crystal, space group, functional, phonon-limited resistivity at 300 K [μΩ cm]
Mg1 Si3 Y1, Cmcm, ML-r²SCAN, 28.4
Ba1 La1 Zr4, P4/nmm, ML-GGA-PBEsol, 80
Au2 In4 Nd1, Pm, ML-r²SCAN, 31.1
Al4 Ni5 Y2, C2/m, ML-r²SCAN, 27.3
LaZnCoAu3, Cmm2, ML-r²SCAN, 54
Os1 Ta1 Ti4, C2/m, ML-GGA-PBEsol, 44.6
Co3 Ni1 Pt12, P4/mmm, ML-r²SCAN, 11.7
La5Ru3Ga2, I213, ML-r²SCAN, 258
B4 Co8 Mn1 Ni8 V1, P4/mmm, ML-r²SCAN, 37.8
Ba1 In2 Sb1, I4mm, ML-r²SCAN, 65
Au1 Ba6 Cu1, P-31c, ML-r²SCAN, 113
Mg2 N1 Ni6, Fm-3m, ML-r²SCAN, 32.8
Ru6 Si1 V5, P2/m, ML-r²SCAN, 83
Ti24Ga3SiC16, P2/m, ML-r²SCAN, 47
Au1 In2 Te1, R-3m, ML-r²SCAN, 22.7
NbMnB3, Cmcm, ML-r²SCAN, 19.4
TaNbTl4In2B2Pd2, Pmmn, ML-r²SCAN, 34.8
Ga2 La1 Ni3, P6/mmm, ML-r²SCAN, 22.1
Al1 Ga1 Ru2, P4/mmm, ML-r²SCAN, 8.7
Cr1 Mo2 Ta6 V1, R-3m, ML-PBEsol + SOC, 37.4
Sr2CuGe2, C2/m, ML-r²SCAN, 52
Ce3GeAs2Ru6, Cmcm, ML-GGA-PBEsol, 117
Co40 P15 Si9 Y7, P-1, ML-r²SCAN, 97
Au5 In1 Mg1 Ni2 Re1, P4/mmm, ML-PBEsol + SOC, 24.1